Compound	Space group	System	Functional	Remark	Result
SrSiO3	Pm-3m	F on O's site	ML-DFT-HSE06	further charges may be stable	(+/0) CTL above the VBM 4.83 eV
rhombohedral HgGa4P4Se	R3m	substitutional carbon impurity at the phosphorus site	ML-DFT-HSE06	further charges may be stable	(0/-) CTL above the VBM 0.02 eV
crystalline AlHf–a-Al2O3 interface	-	-	ML-DFT-r2SCAN	a learned potential made the glass; this method failed a lab check	effective metal work function 3.66 eV
monoclinic GaTe2AsSe2	C2/c	-	ML-DD-RSH-CAM with spin-orbit coupling	-	predicted band gap 0.98 eV
SiO2(001) (α-cristobalite type)/Pt(001) interface	-	-	ML-r2SCAN+rVV10 with HSE06 band edges	-	electron barrier height 4.06 eV
melt-quenched amorphous 32.5In2O3·38.4SnO2·29.1WO3	-	-	ML-r2SCAN+rVV10	a learned potential made the glass	density 6.82 g/cc
monoclinic Rb2CuAsCl6	C2	-	ML-r2SCAN+rVV10	-	effective mass of electrons 0.48 m_e
Li2Ge4O9	C2/m	-	ML-DFT-HSE06	-	total (electronic + ionic) dielectric constant 10.7